Surrogate-model predictions for real and hypothetical materials (not first-principles results)

crystal  symmetry  theory  figure of merit ρ_0λ [×10⁻¹⁶ Ω m²]
AgCa2S4  Fd-3m  ML-r2SCAN  28.9
La2Au3Ga4Ge  P-4m2  ML-r2SCAN  17.4
La2RuPt3Y4  P-4m2  ML-r2SCAN  20.6
Sr2Mg2AlGa8Fe3  Cmmm  ML-r2SCAN  32.0
Y4RuPt2Zn  I4mm  ML-r2SCAN  17.1
Sr2Ni3CuGe4  P-4m2  ML-r2SCAN  12.6
La2Zn2SnSi  Pmmn  ML-r2SCAN  27.3
Zr12ZnAg3  R-3  ML-r2SCAN  20.3
Sc5Ti4Ni  P4/mmm  ML-r2SCAN  24.1
Sr3Nb3Ga2Te2P9  R-3m  ML-r2SCAN  47.6
Fe5Cu3Pd12  P-421m  ML-r2SCAN  13.8
Nb6Ag2Au  R3m  ML-r2SCAN  11.8
LaY2P3  Immm  ML-r2SCAN  184
BaMn11Au  C2/m  ML-r2SCAN  35.5
PtV2Bi6  C2/m  ML-r2SCAN+rVV10  41.2
Sc3ZrSb2  P-4m2  ML-r2SCAN  24.8